Learned estimates of DFT results for possibly hypothetical materials:

ML-DFT (r2SCAN) gives Sm3Zr2Pt3(10-12) surface (P6_3/mcm, hexagonal) an electron work function of 3.28 eV.

ML-DFT (r2SCAN) predicts that crystalline W3ZrN4 on amorphous HfO2 (remark: a learned potential made the glass; this method failed a lab check) has an effective work function of 4.43 eV.

ML-r²SCAN with HSE06's shift predicts that amorphous GeSiTeS (atomic ratio Ge:Si:Te:S = 35:7:35:23) (remark: a learned potential made the glass; this method failed a lab check) has a predicted Tauc gap energy ET of 0.69 eV.

an ML model of a dielectric-dependent hybrid with spin–orbit coupling predicts that the junction between β-AlGaO3 and β-(Al0.75In0.25)2O3, coherently strained to (001)-oriented β-Al0.75Ga1.25O3 (remark: this method failed a lab check) has a CBO (β-Al1.5In0.5O3 relative to β-AlGaO3) of -0.19 eV.

ML-hybrid DFT (HSE06) predicts that Ba2MoO3F4(22-3) surface (Cc, monoclinic) (from the bulk band edges) has an ionization potential of 8.24 eV.

ML-DFT (r2SCAN) predicts that CsHf4Ta2N9 (P-1, triclinic) has a mh* of 1.85 m₀.

ML-DFT (r2SCAN) predicts that the (W_Zn + Zn_W) defect complex in ZnWO4 (P-1, triclinic) (charge: 0) has an E_f (close antisite pair) of 4.05 eV.

ML-DFT (r2SCAN) gives Sc4RuRhPb2 (P4/mmm, tetragonal) a free-carrier plasma frequency of 3.91 eV.